Machine-learning estimates, not calculations

Crystal	Space group	Case	Functional	Long-range migration barrier [eV]
InP	F-43m	mobile interstitial Pt carrying total charge 0, zinc-blende	surrogate r2SCAN	0.74